According to ML-r2SCAN with HSE06 band edges, ScNi2/InGaAs2(001) (remark: this method failed a lab check) has an electron barrier height of -0.26 eV. At the ML-r2SCAN with HSE06 band edges level, Er5Si3/c-BN(110) (remark: this method failed a lab check; 4f levels left out) shows an electron barrier height of 2.67 eV. At the ML-r2SCAN with HSE06 band edges level, Ta3Sn on BeTe(110) (remark: this method failed a lab check) shows an electron barrier height of 1.73 eV. At the ML-r2SCAN with HSE06 band edges level, NiP/GaN(000-1) (remark: this method failed a lab check) shows an electron barrier height of 0.32 eV. According to ML-r2SCAN with HSE06 band edges, ScCu/CdSe(10-10) (remark: this method failed a lab check) has an electron barrier height of -0.30 eV. At the ML-r2SCAN with HSE06 band edges level, Ti2In5/AlN(10-10) (remark: this method failed a lab check) shows an electron barrier height of 2.34 eV. According to ML-r2SCAN with HSE06 band edges, Rh2Si/ZnO(0001) (remark: this method failed a lab check) has an electron barrier height of -0.45 eV. At the ML-r2SCAN with HSE06 band edges level, TaPd3/ZnO(000-1) (remark: this method failed a lab check) shows an electron barrier height of 0.49 eV. At the ML-r2SCAN with HSE06 band edges level, Sc5Si3/Si(111), with Ba segregated at the interface (remark: this method failed a lab check) shows an electron barrier height of 0.22 eV. According to ML-r2SCAN with HSE06 band edges, Hf2Cu on Ge(111) (remark: this method failed a lab check) has an electron barrier height of 0.47 eV. According to ML-r2SCAN with HSE06 band edges, YRh2 on Si(110), with segregated Pt (remark: this method failed a lab check) has an electron barrier height of 0.61 eV. According to ML-r2SCAN with HSE06 band edges, V2AlC/AlSb(001) (remark: this method failed a lab check) has an electron barrier height of 0.89 eV. According to ML-r2SCAN with HSE06 band edges, ZrGe/InAlAs2(110) (remark: this method failed a lab check) has an electron barrier height of 0.43 eV. At the ML-r2SCAN with HSE06 band edges level, MoPt2Si3/ZnSe(001) (remark: this method failed a lab check) shows an electron barrier height of 1.24 eV. At the ML-r2SCAN with HSE06 band edges level, VGe2 on SiGe(001) (remark: this method failed a lab check) shows an electron barrier height of 0.72 eV. According to ML-r2SCAN with HSE06 band edges, MgEr/AlGaN2(0001) (remark: this method failed a lab check; 4f levels left out) has an electron barrier height of 1.01 eV.